Surrogate-model predictions

ML-predicted HSE06 run on h-BN in P63/mmc, Ga on B's site next to interstitial C finished: pair binding energy at total charge +2 = 0.67 eV